Estimated by a model fitted to DFT

CaF2 (Fm-3m), I on F's site next to Y on Ca's site by ML-HSE06 -> binding energy of the pair in charge state +2 -0.2 eV
rutile (TiO2), nearest-neighbour pair of substitutional Sr on the Ti site and one Ga atom in place of a host Ti atom by ML-predicted HSE06 -> fixed-charge binding energy for Ga_Ti(-1) + Sr_Ti(0) → Ga_Ti–Sr_Ti(-1) 0.54 eV